Approximate values from a learned model for real and hypothetical materials (not simulated directly)

Task: estimate the ML-r²SCAN+rVV10 result for TlKCl6 (P2/m).
Answer: hole mass 4.4 m_e